A fitted model's guesses for materials that may not exist

Formula, Symmetry, Functional, Predicted energy gap [eV]
Co₆Cu₃Fe₅Li₁₀N₉, "P4/mmm, no. 123", ML-r2SCAN meta-GGA, 0.00
ruthenium cobalt boride (RuCoB₂), "Pmc2₁, no. 26", ML-r2SCAN meta-GGA, 0.00
sodium indium palladium antimonide (Na₂In₂PdSb), "P4/nmm, no. 129", ML-DFT (PBEsol), 0.00
AlCo₃FeGaScZr, "R3m, no. 160", ML-r2SCAN meta-GGA, 0.00
strontium palladium gallium germanide (Sr₂Pd₄GaGe₃), "P-4m2, no. 115", ML-r2SCAN meta-GGA, 0.00
Os-Zn compound OsZn₂, "I4₁/amd, no. 141", ML-r2SCAN meta-GGA, 0.00
MgNiO₈Si₄, "P4mm, no. 99", ML-r2SCAN+U, 2.29
PbCr4S7, P21/c, ML-r2SCAN meta-GGA, 0.61